Estimates from a network trained on simulations for possibly hypothetical materials:

We ran ML-r2SCAN+rVV10 on Cs₄SrBr₆ (R3̄c, #167) (at 300 K) and found that its κ-weighted median phonon relaxation time is 5.7 ps.

We ran ML-r²SCAN on Th₂ZrC₂Se₂ (I4/mmm, #139) and found that its magnetic moment is 0.000 μ_B/atom.